Estimates for ideal, clean interfaces

| crystal | functional | remark | ideal work of separation (W_sep) [J m-2] |
|---|---|---|---|
| SiO₂(0001) (quartz structure) with a Be(0001) overlayer | estimated r2SCAN+rVV10 | this method failed a lab check: a work of adhesion's change between two substrates | 0.15 |